ML-r2SCAN gives Ag2 Au3 Ti1 (space group Cmmm) an E_form of -0.19 eV/atom. ML-r2SCAN gives B2 Ba1 Ga2 O7 (space group R32) an E_form of -2.53 eV/atom.